Please note that all values here are machine-learned estimates of the indicated method's results, not actual calculations or measurements. Some random noise has been added.

Using surrogate HSE06, we find that the pair stabilization energy (energy saved by combining two neutral defects into a neutral complex) for one Na atom in an interstitial position trapped at the V_S defect in MoS2 (P63/mmc) is 2.16 eV.
System: substitutional Zn at the plane of contact between Au (fcc) and Ge(111) (remark: an idealized interface); functional: surrogate r2SCAN; segregation energy per dopant atom: -0.6 eV.
For reference, the surrogate HSE06 binding energy (energy released when two neutral defects form a neutral pair) for Se at a site normally held by C immediately neighbouring one S atom in an interstitial position in SiC (P63mc) is 2.50 eV.
Applied to a single Al interstitial next to a vacancy left by a missing Cd atom in CdTe (F-43m), surrogate HSE06 gives the defect binding energy (pair and separate parts all uncharged, positive means bound) as 4.1 eV.
The value we adopt for the surrogate HSE06 neutral complex binding energy of one Fe atom in an interstitial position and the Co_Ge substitutional defect in adjacent positions in the germanium lattice is 1.53 eV.
Turning to an extra W atom between lattice sites at the interface that Ge(001) forms with Sr (remark: an idealized interface), the surrogate r2SCAN best-site segregation energy amounts to -2.2 eV.
Surrogate HSE06 predicts the defect binding energy (pair and separate parts all uncharged, positive means bound) for a pair of adjacent defects in monolayer WS2 comprising Mn occupying one W site and Zr at a site normally held by W to be about 0.98 eV.
With surrogate r2SCAN, the segregation energy per atom (most stable interface position minus a position inside the semiconductor) for substitutional Te on the Si site at the interface that SiGe(001) forms with Ca (fcc) (remark: an idealized interface) is -3.3 eV.
Turning to the Sn-on-Si substitution placed at the TaB2 (AlB2 type)-on-Si(110) interface (remark: an idealized interface), the surrogate r2SCAN solute segregation energy (energy with the dopant at its preferred interface site less that with it in the semiconductor) amounts to -0.5 eV.
Our surrogate r2SCAN estimate of the relaxed separation work for Au(001) bonded to RuSi(110) (caesium chloride structure) with C at a dose of 1.1e15 cm^-2 in between (remark: not checked against measurements) is 1.0 J/m².
The entry for an extra F atom on the monolayer and the Mo adatom on neighbouring sites in monolayer MoTe2 records the surrogate HSE06 binding energy (energy released when two neutral defects form a neutral pair) as 1.3 eV.
We consider the amorphous Dy0.6Hf0.4O1.7/SiGe3(001) heterointerface hosting Ga on a host lattice site (remark: an idealized interface; a learned potential made the glass), for which the surrogate r2SCAN segregation energy (dopant energy at the best interface site minus that inside the semiconductor) is about -0.4 eV.
In this work, the defect-pair binding energy (all species neutral, positive for attraction) for the nearest-neighbour pair of an interstitial C atom and a single C interstitial in germanium at the surrogate HSE06 level is 2.90 eV.
